Estimates for ideal, clean interfaces

Task: estimate the ML-estimated r²SCAN+rVV10 result for rhombohedral Al₂O₃(01-12) with a SrAg₅(11-21) overlayer (remark: this method failed a lab check: work of separation).
Answer: work of separation 1 J/m²

Task: estimate the ML-estimated r²SCAN+rVV10 result for Pd(111) with a TaGe₂(10-10) overlayer.
Answer: work of separation 3.9 J/m²

Task: estimate the ML-estimated r²SCAN+rVV10 result for rhombohedral LaAlO₃(01-12) with a LaCuO₂(01-12) overlayer.
Answer: work of separation 1.1 J/m²

Q: What does ML-estimated r²SCAN+rVV10 give for Ba₂HfS₄(001) with a KBr(100) overlayer?
A: The work of separation is 0.3 J/m².

Q: What does ML-estimated r²SCAN+rVV10 give for BeO(11-20) with a Sr₃V₂O₈(01-12) overlayer?
A: The work of separation is 0.8 J/m².

Q: What does ML-estimated r²SCAN+rVV10 give for FePd(001) with a Ru(10-10) overlayer?
A: The work of separation is 5.7 J/m².

Q: What does ML-estimated r²SCAN+rVV10 give for Ir₂P(110) with a NbGe₂(10-10) overlayer?
A: The work of separation is 3.4 J/m².

Q: What does ML-estimated r²SCAN+rVV10 give for Mo₃Te₄(10-11) with a Ru(10-11) overlayer?
A: The work of separation is 2.2 J/m².

Task: estimate the ML-estimated r²SCAN+rVV10 result for NdSb(100) with a LaPb₃(100) overlayer.
Answer: work of separation 1 J/m²

Task: estimate the ML-estimated r²SCAN+rVV10 result for Cu₂CdGeTe₄(001) with a Sm(0001) overlayer (remark: this method failed a lab check: work of separation).
Answer: work of separation 2 J/m²

Q: What does ML-estimated r²SCAN+rVV10 give for Fm-3m Ir(110) on I4/m Hf5Te4(100)?
A: The work of separation is 3.9 J/m².

Task: estimate the ML-estimated r²SCAN+rVV10 result for Zr(0001) in contact with ZrSiO₄(100) (remark: this method failed a lab check: a work of adhesion's change between two substrates).
Answer: work of separation 1.9 J/m²

Q: What does ML-estimated r²SCAN+rVV10 give for TiO(20-1) with a LaZn(110) overlayer?
A: The work of separation is 1.7 J/m².

Task: estimate the ML-estimated r²SCAN+rVV10 result for Sr₂PdO₃(001) with a Sr₂Sn(001) overlayer.
Answer: work of separation 0.9 J/m²

Q: What does ML-estimated r²SCAN+rVV10 give for AlB₂(0001) with a CaAg(111) overlayer?
A: The work of separation is 2.2 J/m².

Q: What does ML-estimated r²SCAN+rVV10 give for SrSn(111) with a WB₂(0001) overlayer?
A: The work of separation is 2.5 J/m².